Surrogate-model predictions for real and hypothetical materials

- Cd3Mn2O7 (space group I4/mmm), Cd migration by the interstitial mechanism, charge: 2, path: the easiest: ML-r²SCAN on a learned potential's paths migration energy 0.51 eV
- Sr3GeS2 (space group F-43m, no. 216), Sr–Ge antisite pair, charge: 0: ML-r²SCAN+rVV10 formation energy of a pair of neighbouring anti-site defects 4.27 eV
- Zr5O5Sn (space group P-6m2, no. 187): ML-r2SCAN B_0 180 GPa
- cubic CoAl(110)/rhombohedral BaNiF6(11-20) Schottky contact: ML-r²SCAN+rVV10 with HSE06 band edges (remark: this method failed a lab check) electron injection barrier 0.54 eV
- Ba4V2O9 (space group P-3c1): ML-r2SCAN electron effective mass 9.2 mₑ
- hexagonal ZnO(0001)A/orthorhombic GeS(100) interface: ML-r²SCAN+rVV10 (remark: this method failed a lab check) work of separation 1.27 J/m2
- Zn2Si2SbAs3 (space group C2, no. 5): ML-r2SCAN B_0 71 GPa
- a-Ge–Sb–Se (18 at.% Ge, 32 at.% Sb and 50 at.% Se): ML-r²SCAN with HSE06's shift (remark: a learned potential made the glass; this method failed a lab check) estimated Tauc gap 1.06 eV
- distrontium silicide (Sr2Si) (space group Fm-3m, no. 225): ML-r2SCAN electron effective mass 0.39 mₑ
- PbTiO3–AgNbO3 heterointerface on a (001) K0.5Ag0.5TaO3 substrate: an ML model of a dielectric-dependent hybrid+SOC (remark: this method failed a lab check) E_c(AgNbO3) - E_c(PbTiO3) -0.46 eV
- amorphous Cu48Ti30Si22: ML-r2SCAN (remark: a learned potential made the glass) formation energy per atom (E_form) -0.23 eV/atom
- MoNi3 on AlGaAs2(001): ML-r²SCAN with HSE06 band edges (remark: this method failed a lab check) electron injection barrier 0.99 eV